Values estimated by a neural network for known or invented materials (not first-principles results).

Formula	Symmetry	Functional	Result
CsCaMoF6	P-31c	ML-HSE06 hybrid DFT	clamped-ion dielectric permittivity ε(∞) 2.02
Tl12SiO4(TeO3)4	I-43m	ML-r2SCAN meta-GGA	clamped-ion dielectric permittivity ε(∞) 5.95
Be2SnO4	R-3	ML-r2SCAN meta-GGA	r2SCAN high-frequency relative permittivity 3.27
SiSe	Cmc21	ML-r²SCAN and r²SCAN+rVV10	clamped-ion dielectric permittivity ε(∞) 7.62
ordered MgTe0.8S0.2	P3m1	ML-r2SCAN meta-GGA	r2SCAN high-frequency relative permittivity 4.75
BeSc2Se4	Fd-3m	ML-r2SCAN meta-GGA	r2SCAN high-frequency relative permittivity 7.90
Sn3SiO5	P21	ML-r2SCAN meta-GGA	r2SCAN high-frequency relative permittivity 5.19
Sr3Zn2In4As2N10	P-1	ML-r²SCANh	clamped-ion dielectric permittivity ε(∞) 5.96